ML estimates.

Within ML-r2SCAN+rVV10, Cl<sub>2</sub>I<sub>4</sub>TeTl<sub>2</sub> (C2/m) is found to have a G-modulus of 6.4 GPa.
the interface of In<sub>0.375</sub>Ga<sub>0.625</sub>As<sub>0.375</sub>Sb<sub>0.625</sub> with indium phosphide, (001) orientation, at the in-plane lattice constant of GaSb was studied in ML-HSE06 with spin–orbit coupling (remark: this method failed a lab check), where its valence band lineup (first layer measured from the second layer) equals 0.67 eV.
Gd<sub>4</sub>GeSb<sub>2</sub>Se (P-3) was studied in ML-r2SCAN+rVV10, where its Drude plasma energy ħΩ_p equals 1.69 eV.
Within ML-r2SCAN+rVV10 with HSE06 band edges, bismuth oxychloride (001)/LSO (10-1), fit 2 is found to have a valence band lineup (film measured from the substrate) of -0.36 eV.
Sc<sub>2</sub>Ta (Fd-3m) was studied in ML-r²SCAN, where its Drude plasma energy ħΩ_p equals 2.50 eV.
Within ML-HSE06 with spin–orbit coupling, the interface of HgMgTe (68.75% Hg) with In<sub>0.5625</sub>Ga<sub>0.4375</sub>As<sub>0.625</sub>Sb<sub>0.375</sub>, (001) orientation, at the in-plane lattice constant of CdTe (remark: this method failed a lab check) is found to have a valence band lineup (first layer measured from the second layer) of -0.43 eV.
amorphous Si–Sc–Y–O–N (20.9 at.% Si, 16.2 at.% Sc, 2.4 at.% Y, 42.4 at.% O and 18.2 at.% N) was studied in ML-r²SCAN (remark: a learned potential made the glass), where its ΔE<sub>form</sub> equals -2.67 eV atom⁻¹.
a (010)-oriented AlGaGe surface (Cmcm) was studied in ML-RPBE, where its adsorption energy of atomic hydrogen at the GGA-RPBE level equals 0.31 eV.
Within ML-r2SCAN+rVV10 with HSE06 band edges, HfRu (110) on top of rubidium trisulfide (110) (remark: this method failed a lab check) is found to have a barrier height Φ<sub>Bn</sub> of 1.70 eV.
Within ML-r2SCAN+rVV10, AsCaNSr<sub>2</sub> (Imma) is found to have a m<sub>h</sub>* of 0.45 m₀.
Within ML-r²SCAN, N<sub>2</sub>NiSi (C2/m) is found to have an optical permittivity ε<sub>opt</sub> of 6.62.
Within ML-r²SCAN, a (10-11)-oriented AgCu<sub>2</sub>In surface (R-3) is found to have a WF of 4.32 eV.